{"compound": "Al5CuNiTe2Pd8", "space_group": "R-3m", "method": "ML-r2SCAN meta-GGA", "compression modulus [GPa]": 92}
{"compound": "Cu(001) on ReB2(10−10) (rhenium diboride structure)", "method": "ML-r2SCAN+rVV10", "remark": "this method failed a lab check", "work of separation [J m-2]": 4.0}
{"compound": "SrGa2PoAt2", "space_group": "P-1", "method": "ML-r2SCAN+rVV10", "estimated E_gap [eV]": 1.0}
{"compound": "Li3NbO4(110) [I-43m] on a BaSnO3(110) [Pm-3m] substrate", "method": "ML-r2SCAN+rVV10", "remark": "this method failed a lab check", "work of separation [J m-2]": 1.1}
{"compound": "Pb2ScUS6", "space_group": "P2_1/c, no. 14", "system": "(010) face, from the bulk band edges", "method": "ML-r2SCAN+rVV10", "ionization energy [eV]": 5.8}
{"compound": "LiBaAgAs2", "space_group": "I-4m2", "method": "ML-r2SCAN meta-GGA", "shear modulus of elasticity [GPa]": 28}
{"compound": "Ba2CaBi2", "space_group": "Cc, no. 9", "system": "O_Bi", "method": "ML-HSE06 hybrid DFT", "remark": "further charges may be stable", "(0/1-) thermodynamic transition level above the valence band edge [eV]": 1.3}
{"compound": "Na4PtH6", "space_group": "R-3c, no. 167", "method": "ML-r2SCAN meta-GGA", "total (electronic + ionic) dielectric constant": 9}
{"compound": "Ta4C2As", "space_group": "P63/mmc", "system": "C migration by the interstitial mechanism, path: the easiest", "method": "ML-r2SCAN on a learned potential's paths", "diffusion energy barrier [eV]": 1.4}
{"compound": "film of PdSi(111) [Pnma] on Ag2SO4(001) [Fddd]", "method": "ML-r2SCAN+rVV10 with HSE06 band edges", "remark": "this method failed a lab check", "n-SBH [eV]": 1.3}
{"compound": "Na2LiPdF4", "space_group": "Cm, no. 8", "system": "Li_i", "method": "ML-r2SCAN with HSE06 band edges", "remark": "further charges may be stable", "(1+/0) thermodynamic transition level above the valence band edge [eV]": 1.8}
{"compound": "LiBa2ReN4", "space_group": "P2_1/m, no. 11", "system": "(10-2) face", "method": "ML-r2SCAN+rVV10", "specific surface energy [J m-2]": 0.8}
{"compound": "K(110)/Cu2O(111) interface", "method": "ML-r2SCAN+rVV10", "remark": "this method failed a lab check", "work of separation [J m-2]": 1.2}
{"compound": "Sr3Lu2Mg12Cd4", "space_group": "P1, no. 1", "method": "ML-PBEsol + spin-orbit coupling", "intrinsic resistivity at 300 K [uOhm cm]": 36}
{"compound": "SrCuSn", "space_group": "P-6m2, no. 187", "method": "ML-r2SCAN meta-GGA", "formation energy [eV atom⁻¹]": -0.4}
{"compound": "junction between NaSbO3 and BaTiO3, (001) orientation, at the in-plane lattice constant of AgNbO3", "method": "an ML model of a dielectric-dependent hybrid + spin-orbit coupling", "remark": "this method failed a lab check", "valence band offset of NaSbO3 with respect to BaTiO3 [eV]": -1.1}
{"compound": "I222 Ag2BaSnSe4(001) on F-43m ZnS(111)B, fit 2", "method": "ML-r2SCAN+rVV10", "remark": "this method failed a lab check", "work of separation [J m-2]": 0.7}
{"compound": "CaLaAl2In2", "space_group": "Cmm2, no. 35", "method": "ML-r2SCAN meta-GGA", "formation energy [eV atom⁻¹]": -0.5}
{"compound": "GaN with an a-Ti0.8Al0.2O0.76N0.76 overlayer", "method": "ML-r2SCAN with hybrid band edges", "remark": "a learned potential made the glass; this method failed a lab check", "conduction band offset of Ti0.8Al0.2O0.76N0.76 with respect to GaN [eV]": 0.1}
{"compound": "Fe4Al3B2", "space_group": "P4/mmm, no. 123", "system": "aluminum–iron anti-site defect pair, charge: 0", "method": "ML-r2SCAN meta-GGA", "antisite pair formation energy (nearby sites) [eV]": 1.5}
{"compound": "Cu2Au4AlSb", "space_group": "R-3m, no. 166", "method": "ML-r2SCAN meta-GGA", "estimated E_gap [eV]": 0.0}
{"compound": "Sr4AlMoO8", "space_group": "Cmmm", "method": "ML-r2SCAN+U and HSE06", "total (electronic + ionic) dielectric constant": 20}
{"compound": "bilayer SrBi2O4", "method": "ML-r2SCAN+rVV10", "remark": "this method failed a lab check", "work of separation [J m-2]": 0.35}
{"compound": "ZnIn2TeSe3", "space_group": "P1, no. 1", "method": "ML-r2SCAN and r2SCAN+rVV10", "total (electronic + ionic) dielectric constant": 11}
{"compound": "amorphous Co48Ni21Si21Ta10", "method": "ML-r2SCAN meta-GGA", "remark": "a learned potential made the glass", "density [g/cm^3]": 9.3}
{"compound": "FeSi4As4", "space_group": "P1, no. 1", "system": "(-331) face", "method": "an ML model of the study of adsorption in HSE06 (starting from r2SCAN's structures)", "HSE06-calculated sulfur adsorption energy ΔE_S [eV]": -0.8}
{"compound": "junction between AlSb0.625As0.375 and Al0.5625Ga0.4375As0.4375Sb0.5625, (001) orientation, at the in-plane lattice constant of InAs", "method": "ML-HSE06 + spin-orbit coupling", "remark": "this method failed a lab check", "valence band offset of AlAs0.375Sb0.625 with respect to Al0.5625Ga0.4375As0.4375Sb0.5625 [eV]": -0.2}
{"compound": "YGaO3", "space_group": "Pnma, no. 62", "system": "oxygen vacancy diffusion, ion charge: -2, path: the easiest", "method": "ML-r2SCAN on a learned potential's paths", "diffusion energy barrier [eV]": 0.6}
{"compound": "ZrNb4O12", "space_group": "Imm2", "system": "(110) surface", "method": "ML-r2SCAN meta-GGA", "ionization energy [eV]": 7.3}
{"compound": "MgHgZn2S4", "space_group": "I-42m", "system": "Co on Zn's site", "method": "ML-r2SCAN with HSE06 band edges", "remark": "further charges may be stable", "(1+/0) thermodynamic transition level above the valence band edge [eV]": 0.3}
{"compound": "YRh6Sb4", "space_group": "P-6m2, no. 187", "method": "ML-r2SCAN meta-GGA", "shear modulus of elasticity [GPa]": 49}
{"compound": "ZnPd4Au4", "space_group": "I4/mmm", "system": "(110) surface", "method": "ML-RPBE", "specific surface energy [J m-2]": 0.9}